Compound & Space group & System & Method & Result \\
\hline
Nb$_5$MoSnTe & Pmm2, orthorhombic & (001) surface & ML-RPBE & adsorption energy of Cl by RPBE -2.10 eV \\
Ir$_2$Zn$_3$Sn$_5$ & P3, trigonal & (01$\bar{1}$1) surface & an ML model of the study of adsorption in HSE06+D4 (starting from r²SCAN+rVV10's structures) & adsorption energy of O by HSE06+D4 0.32 eV \\